{"formula": "ZrCr2 in contact with CdZnTe2(001)", "xc": "ML-r2SCAN with HSE06 band edges", "remark": "this method failed a lab check", "p-type SBH [eV]": 0.83}
{"formula": "SrSbLaTe4", "sg": "P2/m", "case": "(111) surface, from the bulk band edges", "xc": "ML-r2SCAN+rVV10", "E_vac − E_CBM [eV]": 3.87}
{"formula": "ZnTcO3", "sg": "Pca21", "xc": "ML-r2SCAN", "Eb (electron polaron) [meV]": 137}
{"formula": "BaCr2F6", "sg": "C2/m", "case": "at T = 300 K", "xc": "ML-r2SCAN+U", "phonon frequency below which 50% of the heat is carried [1/cm]": 45.0}
{"formula": "LuZnPO", "sg": "R-3m", "xc": "ML-r2SCAN", "cohesive energy Ec [eV/atom]": 5.07}
{"formula": "Ti2Al2Zn3Ga6Fe20", "sg": "P4mm", "xc": "ML-r2SCAN", "real part of the relative permittivity at 633 nm": -2.0}
{"formula": "Y2V9Co11Ir2", "sg": "Pm-3", "xc": "ML-r2SCAN", "ε2^inter(3 eV)": 24.4}
{"formula": "Nb3Te on Ge(001)", "xc": "ML-r2SCAN with HSE06 band edges", "remark": "this method failed a lab check", "p-type SBH [eV]": 0.08}
{"formula": "Ba3Ga7Sn7Bi8TeAs7", "sg": "Pmm2", "xc": "ML-r2SCAN+rVV10", "cohesive energy Ec including the spin-orbit interaction [eV/atom]": 3.11}
{"formula": "RuO2 in contact with Ga2AsP(001)", "xc": "ML-r2SCAN with HSE06 band edges", "remark": "this method failed a lab check", "p-type SBH [eV]": 0.62}
{"formula": "Zr2NiAl3", "sg": "R-3m", "xc": "ML-r2SCAN", "energy of the lowest non-ferromagnetic order relative to the ferromagnetic state [meV per magnetic atom]": 2}
{"formula": "Ca2PtO4", "sg": "Pnma", "xc": "ML-r2SCAN+U", "predicted direct band gap [eV]": 1.72}
{"formula": "ZnBiP", "sg": "Cmcm", "xc": "ML-r2SCAN+rVV10", "crystallographic density Dx [g/cm³]": 7.22}
{"formula": "CdZn7S8", "sg": "F-43m", "xc": "ML-r2SCAN", "maximum energy harvesting figure of merit [GPa]": 0.20}
{"formula": "Sr3Mg3In8", "sg": "Immm", "xc": "ML-r2SCAN", "predicted SOC-corrected band gap [eV]": 0.00}
{"formula": "Dy2TiV2", "sg": "R-3m", "xc": "ML-r2SCAN", "Poisson's ratio (μ)": 0.319}
{"formula": "Cs2K14CuPt7Rh24", "sg": "P4/nmm", "xc": "ML-r2SCAN", "ε2^inter(0.5 eV)": 42.1}
{"formula": "(SbH4)2SiCl6", "sg": "P21/c", "xc": "ML-r2SCAN+rVV10", "density-of-states mass of conduction electrons [m0]": 1.90}
{"formula": "PdThSe2", "sg": "P21/c", "xc": "ML-r2SCAN", "Eb (electron polaron) [meV]": 20}
{"formula": "Gd2RuCd", "sg": "Fm-3m", "xc": "ML-r2SCAN", "magnitude of the spin polarization at the Fermi level [%]": 11.0}
{"formula": "Cs2Se5", "sg": "P212121", "case": "at T = 300 K", "xc": "ML-r2SCAN+rVV10", "heat-capacity-weighted relative anharmonic linewidth (% of phonon frequency)": 4.77}
{"formula": "Ni3As2", "sg": "Ibam", "xc": "ML-r2SCAN", "width of the magnon spectrum [meV]": 204}
{"formula": "Co3Te4Mo3I3O3", "sg": "P4/mmm", "xc": "ML-r2SCAN+rVV10", "crystallographic density Dx [g/cm³]": 6.42}
{"formula": "Mn2SnGeBi2O10", "sg": "P-4", "xc": "ML-r2SCAN", "bulk modulus (K) [GPa]": 111}
{"formula": "Cu2CoSnTe4", "sg": "I-42m", "case": "(001) surface", "xc": "ML-r2SCAN", "predicted energy gap at the surface [eV]": 0.29}
{"formula": "Sc3Pd2Zn7", "sg": "R-3m", "xc": "ML-r2SCAN", "cohesive energy Ec including the spin-orbit interaction [eV/atom]": 3.02}
{"formula": "Cr3Nb(PO4)4", "sg": "Pm", "xc": "ML-r2SCAN+U", "energy of the next same-spin conduction band above the lowest conduction band [eV]": 0.13}
{"formula": "NiSi(111) covered by Ir(111)", "xc": "ML-r2SCAN+rVV10", "remark": "this method failed a lab check", "min(W_sep, 2γ_metal) [J m-2]": 4.20}
{"formula": "RbAgBaBr4", "sg": "P21", "xc": "ML-r2SCAN+rVV10", "elastic stiffness C12 [GPa]": 13}
{"formula": "Te3W2Se3O12", "sg": "P1", "case": "at T = 300 K", "xc": "ML-r2SCAN+U", "heat-capacity-weighted relative anharmonic linewidth (% of phonon frequency)": 3.98}
{"formula": "PbMgIr2O6", "sg": "P63/m", "xc": "ML-HSE06", "magnetic moment per atom [Bohr magnetons per atom]": 0.000}
{"formula": "MgTe0.0625S0.9375–GaP0.875As0.125 heterointerface, coherently strained to (001)-oriented In0.25Al0.75As", "xc": "ML-HSE06 + spin-orbit coupling", "predicted energy gap of MgS0.9375Te0.0625 [eV]": 3.59}